Surrogate-model predictions

tetragonal Hf3Te2 (001)/tetragonal CoPt (101) interface
functional: ML-r2SCAN+rVV10
work of separation: 1 J/m²